Estimates only: a machine-learned model predicted what each named method would give, and no value below is a calculation or measurement. Some random noise has been added.

The predicted binding energy (energy released when two neutral defects form a neutral pair) for Si (Fd-3m) containing the Nb-on-Si substitution and one Cr atom in an interstitial position as nearest neighbours, using ML-predicted HSE06, is 1.7 eV.
If ML-predicted HSE06 is used for a complex of one vacancy and one Sb and one N on adjoining lattice sites in Ge, the resulting total binding energy (fully separated minus clustered, neutral charge states throughout) is about 2.8 eV.
Next is the Cu interstitial bound to a cluster of two Al substituted next to a vacancy in silicon, where ML-predicted HSE06 puts the interstitial trapping energy (energy before capture minus energy after, neutral charge states throughout) at about 2.36 eV.
ML-predicted HSE06 puts the sequential binding energy (energy with which the preformed neutral cluster holds one further neutral interstitial) for a single F interstitial added to the dopant-decorated vacancy Al3V in silicon at about 3.55 eV.
Question: For germanium with the Au_i defect sitting right next to substitutional Ag, what is the pair binding energy (energy of the isolated neutral defects minus that of the neutral pair) in ML-predicted HSE06? Answer: 1.5 eV.
The short answer is that the ML-predicted HSE06 cluster binding energy (isolated neutral vacancy and dopants minus the neutral cluster) for a complex of one vacancy and two B and one C on adjoining lattice sites in germanium is about 0.1 eV.
Applied to one Re atom in place of a host Si atom adjacent to Nb at an interstitial site in SiGe, ordered as zinc blende (the real alloy is random), ML-predicted HSE06 gives the neutral complex binding energy as about 2.5 eV.
In the ML-predicted HSE06 description of silicon containing an interstitial Zr atom attached to a dopant-vacancy complex of composition Ge4V, the trapping energy (energy released when the neutral cluster binds one more neutral interstitial) is 2.8 eV.
At the ML-predicted HSE06 level, the trap binding energy (last interstitial only, all species neutral, positive if trapped) for the Zn_i defect added to a single Te4V defect in Si is 0.61 eV.
In the ML-predicted HSE06 description of F at an interstitial site attached to a vacancy with two N on neighbouring lattice sites in Si (Fd-3m) (remark: all defects neutral), the interstitial-to-cluster binding energy is about 3.0 eV.
Note that the ML-predicted HSE06 defect-pair binding energy for a pair of adjacent defects in silicon comprising vanadium on the Si sublattice and an interstitial Ni atom (remark: all defects neutral) is 2.1 eV.
